These calculated values have been blurred a little, so none is exact.

Evaluating the pairing energy ((F_O-Li_Ga)^{-} formed from F_O^{+} + Li_Ga^{2-}, energy released on pairing) for the F_O-Li_Ga associate in β-gallium sesquioxide (C2/m) with approximate r²SCAN gives about 1.7 eV.
For the S_O-N_i associate in monoclinic hafnium(IV) oxide (remark: S_O–N_i(+8) may not be converged; S_O–N_i can rearrange into a lower defect; the host may rearrange around S_O(+6); S_O(+6) may not be converged; N_i can rearrange into a lower defect; a level of S_O–N_i may be missing), we find the approximate PBE0 pairing energy ((S_O-N_i)^{8+} formed from S_O^{6+} + N_i^{2+}, energy released on pairing) to be -2.05 eV.
This section concerns P on N's site next to Si on Ga's site in wurtzite GaN (P63mc), whose pairing energy (Fermi energy at mid-gap, energy released on pairing) in approximate HSE06 is 0.06 eV.
For the pairing energy (Fermi energy at mid-gap, energy released on pairing) of the Ga_Al-Y_Al associate in corundum (aluminum(III) oxide), approximate HSE06 yields about 0.16 eV.
Note that the approximate HSE06 pairing energy ((Ca_Zr-F_O)^{+} formed from Ca_Zr^{0} + F_O^{+}, energy released on pairing) for the Ca_Zr-F_O associate in monoclinic zirconium(IV) oxide (remark: the host may rearrange around Ca_Zr–F_O(+1); the host may rearrange around Ca_Zr(0)) is 0.5 eV.
The pairing energy ((S_Ge-V_Ge)^{2-} formed from S_Ge^{0} + V_Ge^{2-}, energy released on pairing) obtained with approximate HSE06 for the S_Ge-V_Ge associate in germanium-I is about 1.74 eV.
When the Ge_Si-P_Si associate in quartz (silicon(IV) oxide) (P3221) is treated with approximate HSE06, the pairing energy ((Ge_Si-P_Si)^{+} formed from Ge_Si^{0} + P_Si^{+}, energy released on pairing) is about 0.25 eV.
Based on approximate HSE06, the pairing energy (Fermi energy at the conduction band edge, energy released on pairing) for the N_O-V_O associate in hexagonal lanthanum sesquioxide (remark: a level of N_O–v_O may be missing) is estimated at about -0.18 eV.
